FeYO in Amm2, #38 | ML-DFT-r2SCAN | ΘD: 426 K
La2NiGeO6 in C2/m, #12 | ML-DFT-r2SCAN | ΘD: 454 K